Output of a DFT surrogate for possibly hypothetical materials (not simulated directly):

ordered BaSn₂.₅Ge₀.₅ (I4mm, #107); ML-DFT (r2SCAN) (remark: probably metallic, and in good metals electrons carry most of the heat); minimum lattice thermal conductivity 0.34 W/(m K)
tantalum manganese silicide TaMnSi₃ (Cmcm, #63); ML-DFT (r2SCAN) (remark: probably metallic, and in good metals electrons carry most of the heat); minimum lattice thermal conductivity 1.4 W/(m K)
intermetallic Ta₆MnMo₂ (C2/m, #12); ML-DFT (r2SCAN) (remark: probably metallic, and in good metals electrons carry most of the heat); minimum lattice thermal conductivity 0.80 W/(m K)
gallium molybdenum nitride GaMoN₃ (P2₁/m, #11); ML-DFT (r2SCAN); minimum lattice thermal conductivity 1.2 W/(m K)
ScGa7 (P4/nmm); ML-DFT (r2SCAN) (remark: probably metallic, and in good metals electrons carry most of the heat); minimum lattice thermal conductivity 0.60 W/(m K)
C₁₄F₁₁AgO₄ (P1̄, #2); ML-r2SCAN+rVV10; minimum lattice thermal conductivity 0.65 W/(m K)
ordered Sr₀.₅Ba₀.₅Zn (P4/mmm, #123); ML-DFT (r2SCAN) (remark: probably metallic, and in good metals electrons carry most of the heat); minimum lattice thermal conductivity 0.39 W/(m K)
intermetallic TmPtSn (P6̄2m, #189); ML-DFT (r2SCAN) (remark: probably metallic, and in good metals electrons carry most of the heat); minimum lattice thermal conductivity 0.61 W/(m K)
intermetallic MgMn₆Al₈Pt₃ (I4mm, #107); ML-DFT (r2SCAN) (remark: probably metallic, and in good metals electrons carry most of the heat); minimum lattice thermal conductivity 1.0 W/(m K)
yttrium chromium boride YCr₂B₆ (I4̄m2, #119); ML-DFT (r2SCAN) (remark: probably metallic, and in good metals electrons carry most of the heat); minimum lattice thermal conductivity 2.8 W/(m K)
intermetallic Cd₂Pd₃Au (P4mm, #99); ML-DFT (r2SCAN) (remark: probably metallic, and in good metals electrons carry most of the heat); minimum lattice thermal conductivity 0.64 W/(m K)
Y₂Ta₂Nb₂Si₃Ir₃ (P3̄m1, #164); ML-DFT (r2SCAN) (remark: probably metallic, and in good metals electrons carry most of the heat); minimum lattice thermal conductivity 0.8 W/(m K)
MgTi₂O₈Ga (R3m, #160); ML-DFT (r2SCAN); minimum lattice thermal conductivity 1.5 W/(m K)
Zn3MgTe4 (P-43m); ML-r2SCAN+rVV10; minimum lattice thermal conductivity 0.46 W/(m K)
intermetallic Ti₂Ga₃ (P3̄m1, #164); ML-DFT (r2SCAN) (remark: probably metallic, and in good metals electrons carry most of the heat); minimum lattice thermal conductivity 1.1 W/(m K)
barium lanthanum lutetium selenide Ba₂LaLuSe₅ (Cmc2₁, #36); ML-r2SCAN+rVV10; minimum lattice thermal conductivity 0.43 W/(m K)